Approximate values: calculated results with some random noise added.

The entry for Al substituting for Si neighboring N substituting for O in zircon (ZrSiO4) (remark: Al_Si–N_O(+4) has rearranged away from the named sites) records the approximate hybrid DFT (HSE06) metastable charge-state transition level (5+/4+) under the CBM as about 6.19 eV.
For Al substituting for Ga neighboring Sc substituting for Ga in GaN, approximate hybrid DFT (HSE06) gives the Eb for neutral defects (energy cost of separating the pair) as -0.3 eV.
Q: What is the approximate hybrid DFT (HSE06) Eb for As_{C}^{•} + H_{i}^{×} ⇌ (As_{C}–H_{i})^{•} (energy cost of separating the pair) for substitutional As neighboring H at an interstitial site in diamond (C)? A: about -0.60 eV.
Note that the approximate HSE06+SOC CBO (second layer relative to the first layer) for the junction between InxAl1−xAs (x = 0.6875) and Al0.3125Ga0.6875As0.6875Sb0.3125 grown on InP(001) is about 0.28 eV.
For Pm-3m ScAl3 (100) on P43212 ZnP2 (001) (remark: this method failed a lab check: a barrier's change between two metals on one substrate), the p-type Schottky barrier height expected from approximate r2SCAN+rVV10 with HSE06 band edges is about 1.6 eV.
Property: charge-state transition level (+/0) under the CBM; system: C substituting for Si neighboring Mg substituting for Si in β-Si3N4 (P63/m, hexagonal) (remark: the host may rearrange around C_Si–Mg_Si(+1)); approximate hybrid DFT (HSE06) value: about 5.2 eV.
In the approximate DFT (r2SCAN) description of carbon in gold at 500 K, the Gibbs free energy of grain boundary segregation is -0.31 eV.
Entry for He hopping between interstitial positions in ZnO (net charge 0): approximate DFT (r2SCAN) migration energy along [0 0 1] = 1.01 eV.
We report the approximate DFT (r2SCAN) Eb for Nb_{Hf}^{×} + V_{O}^{×} ⇌ (Nb_{Hf}–V_{O})^{×} (energy cost of separating the pair) for Nb substituting for Hf neighboring the O vacancy in m-HfO2 as about 0.67 eV.
For Cu_i at the In0.25Ga0.75N/GaN(0001) heterointerface (2.85 × 10¹⁴ atoms per square centimeter), approximate hybrid DFT (HSE06) gives the impurity transfer energy from bulk GaN to bulk In0.25Ga0.75N as about -0.55 eV.
Note on the P63/mmc LiO (10-10)/Pmn21 Cu3AsS4 (010) interface: work of separation per unit area with approximate r2SCAN+rVV10 is about 0.24 J/m².
Property: metastable charge-state transition level (2+/+) referenced to the VBM; system: N substituting for O neighboring Zr substituting for La in A-La2O3; approximate hybrid DFT (HSE06) value: about 2.1 eV.
Using approximate r2SCAN with hybrid band edges, we find that the conduction band offset (CBO, the insulator relative to the semiconductor) for amorphous Zr0.9Si0.1O1.22N0.52 on 4H-SiC (remark: a learned potential made the glass; this method failed a lab check: barrier for electrons) is about -0.48 eV.
Property: interfacial segregation energy relative to bulk Si0.5Ge0.5; system: O_i at the Si0.5Ge0.5/Si(001) heterointerface (0.84 × 10¹⁴ atoms per square centimeter) (remark: the alloy is an ordered stand-in); approximate DFT (r2SCAN) value: about 0.0 eV.
